Surrogate-model predictions

compound  system  theory  complex binding energy for B_Si^- + Li_i^+ -> (B_Si-Li_i)^0 (energy cost of separating the pair) [eV]
4H-SiC  B–Li defect pair (B_Si–Li_i)  surrogate HSE06 hybrid DFT  1.28